ML-HSE06 gives monoclinic Cs5IO6 [C2/m, #12] an estimated band gap of 3.3 eV.
ML-r²SCAN predicts that tetragonal Y-Ir-Pd compound Y5Ir4Pd [P4/mmm, #123] has a K_0 of 129 GPa.
ML-r²SCAN gives a-Y-Ni-Fe (11 at.% Ni and 8 at.% Fe, balance Y) (remark: a learned potential made the glass; the modulus is about 15% above a fully relaxed glass's) an E of 39 GPa.
ML-RPBE gives the (105) surface of Hf3ZrRh2 [P4mm] an adsorption energy of CO calculated with the RPBE functional of -2.5 eV.
ML-r²SCAN gives an amorphous SiO2/HfO2 gate stack with 75% In–25% Sr oxide dipole layer (remark: a learned potential made the glass; this method failed a lab check; the HfO2 is largely crystalline) a ΔV_T of -0.51 V.
ML-r2SCAN+U gives monoclinic Fe2MoO6 (iron molybdenum oxide) [C2, #5] a modulus of rigidity of 18 GPa.
ML-r2SCAN with HSE06 band edges predicts that a vacant B site in triclinic B7O12Sb [P-1, #2] (in the growth that favours it most) (remark: further charges may be stable) has a formation energy with the Fermi level at midgap of 3.0 eV.
ML-r2SCAN+rVV10 with HSE06 band edges predicts that P21/c As2Se3(010) on F-43m ScPtSb(110) has a valence band lineup (As2Se3 measured from ScPtSb) of -1.3 eV.
ML-r2SCAN with HSE06's shift predicts that amorphous Zr70Si30 oxide (remark: a learned potential made the glass; this method failed a lab check) has an estimated Tauc band gap of 5.3 eV.
ML-r²SCAN predicts that Ti2NiPdGe2 [Pm] has a m_h* of 1.5 m_e.
an ML model of the study of a defect (r2SCAN+rVV10, against HSE06's band edges) gives interstitial Co in Sc2TeSe2 [C2/m] (remark: further charges may be stable) a defect formation energy at mid-gap under the most favorable growth conditions of 0.7 eV.
ML-r2SCAN+rVV10 with HSE06 band edges gives Pca21 HfO2(100) on P-3m1 MgI2(0001) a valence band lineup (HfO2 measured from MgI2) of -1.7 eV.